Provenance: each value below was estimated by a machine-learned model emulating the named method, and none was calculated or measured. Some random noise has been added.

If you need the binding energy (positive if they attract) (between neutral defects) for a nearest-neighbor Ca_Ge–Fe_Ge pair in zinc blende SiGe (an ordered alloy), ML-predicted HSE06 gives about 1.51 eV.
ML-predicted HSE06 predicts the binding energy (positive if they attract) (between neutral defects) for the Ga-B pair (Ga<sub>Si</sub>–B<sub>i</sub>) in zinc-blende GeSi (ordered alloy) to be 1.27 eV.
For Te on Ge's site next to Zr on Ge's site in diamond-cubic Ge (Fd-3m), we find the ML-predicted HSE06 binding energy for neutral pair from neutral constituents (positive = bound) to be 1.5 eV.
As for a vacant site bordered by one N and three Ga in substitutional positions in α-Ge (remark: all defects neutral), the cumulative binding energy with ML-predicted HSE06 comes out at about 3.11 eV.
With ML-predicted HSE06, the binding energy (positive if they attract) (between neutral defects) for the zirconium-nitrogen pair (Zr_Si–N_i) in zinc blende Si0.5Ge0.5 (F-43m, long-range-ordered alloy) is 1.9 eV.
Within the ML-predicted HSE06 approximation, the capture energy (drop in energy on adding one neutral interstitial to the neutral cluster) for Ag at an interstitial site held at the dopant-decorated vacancy Mg2V in diamond-cubic Ge (Fd-3m) takes the value 2.6 eV.
When Al on Si's site next to Ru on Si's site in diamond cubic Si (Fd-3m) is treated with ML-predicted HSE06, the pair binding energy (neutral pair from neutral constituents, energy released on pairing) is -0.10 eV.
The ML-predicted HSE06 functional places the E_b for neutral defects (energy released on pairing) for the molybdenum-zinc pair (Mo_{i}–Zn_{i}) in diamond cubic Si at about 0.7 eV.
